Machine-learning estimates, not calculations

θ-alumina (C2/m, No. 12), Na_i-Sc_Al / ML-DFT-HSE06 / binding energy of the complex (positive = bound) for (Sc_Al–Na_i)⁻ from Sc_Al⁰ + Na_i⁻: 0.81 eV